Approximate values: calculated results with some random noise added.

With approximate DFT (r2SCAN), the grain-boundary segregation free energy ΔG_seg for Y in Cu at 450 K is -1.40 eV.
Approximate DFT (r2SCAN) puts the grain-boundary segregation free energy ΔG_seg for Au dissolved in Mo at 750 K at -1.7 eV.
[approximate DFT (r2SCAN)] The grain-boundary segregation free energy ΔG_seg for Ca dissolved in Ta at 900 K is about -1.4 eV.
For the grain-boundary segregation free energy ΔG_seg for Ti dissolved in Pt at 500 K, the approximate DFT (r2SCAN) value is about 0.0 eV.
At the approximate DFT (r2SCAN) level, the grain-boundary segregation free energy ΔG_seg for Au dissolved in Ir at 800 K is about -0.67 eV.
System: C dissolved in Al at 850 K; functional: approximate DFT (r2SCAN); grain-boundary segregation free energy ΔG_seg: -0.25 eV.
[approximate DFT (r2SCAN)] The grain-boundary segregation free energy ΔG_seg for Tc dissolved in Co at 400 K is about -0.50 eV.
At the approximate DFT (r2SCAN) level, the grain-boundary segregation free energy ΔG_seg for Mo-doped hcp-Co at 450 K is about -0.33 eV.
At the approximate DFT (r2SCAN) level, the grain-boundary segregation free energy ΔG_seg for P dissolved in Al at 800 K is -0.68 eV.
